Surrogate-model predictions

Formula & Symmetry & System & Method & Remark & Result \\
\hline
theta-Al2O3 & - & defect pair of an oxygen vacancy defect and aluminum-site lanthanum & ML-hybrid DFT (HSE06) & shallow levels aren't counted & (0/-) thermodynamic transition level above the valence band edge 6.16 eV \\
4H-SiC & P63mc & defect pair of a silicon vacancy defect and carbon-site phosphorus & estimated hybrid DFT (HSE06) & shallow levels aren't counted & (2-/3-) thermodynamic transition level above the valence band edge 2.78 eV \\
wurtzite AlN & P63mc & Mn on Al's site next to Si on Al's site & ML-predicted hybrid DFT (HSE06) & shallow levels aren't counted & (3+/2+) thermodynamic transition level above the valence band edge 0.03 eV \\
HfO2 & Pca21 & defect pair of an interstitial copper atom and hafnium-site tungsten & ML-hybrid DFT (HSE06) & shallow levels aren't counted & (4+/3+) thermodynamic transition level above the valence band edge 1.76 eV \\